Approximate values: calculated results with some random noise added.

We report the approximate DFT-HSE06 energy at the Ga site in bulk In<sub>0.25</sub>Ga<sub>0.75</sub>N relative to the main interface site for a substitutional B impurity (Ga or In site) at the In<sub>0.25</sub>Ga<sub>0.75</sub>N/GaN(0001) interface (at a coverage of 2.85 × 10¹⁴ atoms cm⁻²) as 0.06 eV.
For substitutional Pb on Ge or Si sites at the Ge/Si<sub>0.25</sub>Ge<sub>0.75</sub>(001) interface (at a coverage of 1.59 × 10¹⁴ atoms cm⁻²) (remark: the alloy is an ordered stand-in), approximate DFT-HSE06 gives the energy at the Si site in bulk Si<sub>0.25</sub>Ge<sub>0.75</sub> relative to the main interface site as about -0.04 eV.
Modelling substitutional Te on Ge or Si sites at the Si<sub>0.5</sub>Ge<sub>0.5</sub>/Ge(001) interface (at a coverage of 1.55 × 10¹⁴ atoms cm⁻²) (remark: the alloy is an ordered stand-in) with approximate DFT-r2SCAN, one finds that the energy for Ge-site substitution in the second Si<sub>0.5</sub>Ge<sub>0.5</sub> atomic layer with respect to the main interfacial site is about 0.0 eV.
According to approximate DFT-r2SCAN, the energy difference ΔE (substitutional site in the 2nd Si atomic plane minus main interfacial site) for Mg in place of Ge or Si at the interface of Ge on Si(111) (1.95×10¹⁴ per cm²) equals about 0.9 eV.
The approximate DFT-r2SCAN total energy with the impurity replacing In in the fourth atomic layer of In<sub>0.5</sub>Ga<sub>0.5</sub>P minus that with it at the main interface site for Zn in place of Al, Ga or In at the interface of In0.5Al0.5P on In0.5Ga0.5P(001) (1.55×10¹⁴ per cm²) is about 0.0 eV.
Property: total energy with the impurity replacing N in the fourth atomic layer of GaN minus that with it at the main interface site; system: interfacial N-site Te in the AlN/GaN(0001) heterostructure (at a coverage of 2.85 × 10¹⁴ atoms cm⁻²); approximate DFT-r2SCAN value: 0.05 eV.
[approximate DFT-HSE06] The energy on the Ge site in the third Si<sub>0.75</sub>Ge<sub>0.25</sub> atomic layer relative to the main interface site for substitutional Sb on Ge or Si sites at the Si/Si<sub>0.75</sub>Ge<sub>0.25</sub>(001) heterointerface (at a coverage of 1.66 × 10¹⁴ atoms cm⁻²) (remark: the alloy is an ordered stand-in) is about -0.03 eV.
For the ΔE vs. main interface site (Ge site, atomic layer 1 of Ge) of Tl in place of Ge or Si at the interface of Ge on Si(111) (1.95×10¹⁴ per cm²), approximate DFT-r2SCAN yields 0.04 eV.
Next is substitutional Tl on Ge or Si sites at the Si<sub>0.75</sub>Ge<sub>0.25</sub>/Si(110) interface (at a coverage of 1.19 × 10¹⁴ atoms cm⁻²) (remark: the alloy is an ordered stand-in), where approximate DFT-HSE06 puts the impurity energy on the Si sublattice in the first atomic plane of Si<sub>0.75</sub>Ge<sub>0.25</sub>, referenced to the principal interfacial site at 0.0 eV.
The approximate DFT-r2SCAN number for the energy for P-site substitution in the second In<sub>0.5</sub>Ga<sub>0.5</sub>P atomic layer with respect to the main interfacial site of a substitutional Bi impurity (As or P site) at the In<sub>0.5</sub>Ga<sub>0.5</sub>P/GaAs(001) interface (at a coverage of 1.56 × 10¹⁴ atoms cm⁻²) is 0.16 eV.
We report the approximate DFT-r2SCAN impurity energy on the As sublattice in the first atomic plane of In<sub>0.25</sub>Ga<sub>0.75</sub>As, referenced to the principal interfacial site for S in place of As at the interface of In0.25Ga0.75As on GaAs(001) (1.56×10¹⁴ per cm²) as about 0.01 eV.
The entry for interfacial As-site P in the AlAs/GaAs(001) heterostructure (at a coverage of 1.56 × 10¹⁴ atoms cm⁻²) records the approximate DFT-r2SCAN energy on the As site in the third GaAs atomic layer relative to the main interface site as 0.16 eV.
Next is Sn substituting for Si at the interface between GaP and the Si(001) substrate (at a coverage of 1.69 × 10¹⁴ atoms cm⁻²), where approximate DFT-r2SCAN puts the energy difference ΔE (substitutional site in the 2nd Si atomic plane minus main interfacial site) at 0.18 eV.
The table lists the approximate DFT-HSE06 impurity energy on the N sublattice in the first atomic plane of In<sub>0.25</sub>Ga<sub>0.75</sub>N, referenced to the principal interfacial site for interfacial N-site O in the In<sub>0.25</sub>Ga<sub>0.75</sub>N/GaN(0001) heterostructure (at a coverage of 2.85 × 10¹⁴ atoms cm⁻²) as about 0.0 eV.
System: the bromine interstitial defect at the interface formed by GaAs on the (110) face of germanium (at a coverage of 1.46 × 10¹⁴ atoms cm⁻²) (remark: another sort of site lies lower); functional: approximate DFT-HSE06; ΔE vs. main interface site (Ge site, atomic layer 1 of Ge): -0.24 eV.
The approximate DFT-r2SCAN result for the impurity energy on the Si sublattice in the first atomic plane of Si<sub>0.5</sub>Ge<sub>0.5</sub>, referenced to the principal interfacial site of substitutional Al on Ge or Si sites at the Si<sub>0.5</sub>Ge<sub>0.5</sub>/Si(110) interface (at a coverage of 1.19 × 10¹⁴ atoms cm⁻²) (remark: the alloy is an ordered stand-in) is 0.1 eV.
Within approximate DFT-r2SCAN, the total energy with the impurity replacing Ge in the interior of Ge minus that with it at the main interface site for substitutional Tl on Ge or Si sites at the Ge/Si(111) interface (at a coverage of 1.95 × 10¹⁴ atoms cm⁻²) comes to about 0.0 eV.
